Estimated by a model fitted to DFT

| formula | method | remark | work of separation [J/m²] |
|---|---|---|---|
| cubic NbIr3 (100) grown on cubic AlAs (110) | ML-predicted r2SCAN+rVV10 | this method failed a lab check: work of separation | 3.43 |